compound & space group & functional & total (electronic + ionic) dielectric constant \\
\hline
As$_2$Mg$_2$Sr & P$\bar{3}$m1 & ML-r2SCAN and r2SCAN+rVV10 & 13 \\
Ga$_2$InP$_3$ & P3m1 & ML-DFT (r2SCAN) & 12 \\
AlCoLaO$_6$Y & Pc & ML-DFT (r2SCAN) & 19 \\
SrGeN2 & P42/mnm & ML-DFT (r2SCAN) & 16 \\
Y9Al2GaSe18 & P-1 & ML-DFT (r2SCAN) & 15 \\
La2SiO4(CN2) & P21/c & ML-DFT (r2SCAN) & 15 \\
AgCa$_2$GaS$_8$Zn$_2$ & P1 & ML-DFT (r2SCAN) & 13 \\
C$_{13}$H$_{19}$BO$_3$ & P$\bar{1}$ & ML-DFT (r2SCAN) & 3.6 \\
Al$_4$LiNdSe$_8$ & P$\bar{1}$ & ML-DFT (r2SCAN) & 11 \\
MnAlInB$_{4}$Se$_{10}$ & P2$_{1}$ & ML-DFT (r2SCAN) & 10 \\
CaS$_7$Sn$_2$Sr$_4$ & C2/m & ML-r2SCANh & 36 \\
CaB2TeO6 & P32 & ML-DFT (r2SCAN) & 12 \\
AlAgCs$_{2}$As$_{2}$ & P4$_{2}$/m & ML-DFT (r2SCAN) & 12 \\
ordered Sn$_{0.5}$Si$_{0.5}$H$_2$O & P2$_1$/c & ML-r2SCAN and r2SCAN+rVV10 & 6.5 \\
Al$_8$MnNb$_8$O$_{48}$Pt$_7$ & P$\bar{4}$ & ML-r2SCAN and HSE06 & 20 \\
SrSc2F8 & C2 & ML-DFT (r2SCAN) & 9 \\